A fitted model's guesses for known or invented materials (not simulated directly)

Crystal, Symmetry, Functional, Elastic constant (C11) [GPa]
C14H6Dy2Na2O18, P-1, ML-r2SCAN+rVV10, 74